ML estimates for known or invented materials (not simulated directly).

ML-r2SCAN run on FePt2 (Pnma) finished: largest intraband plasma frequency = 4.83 eV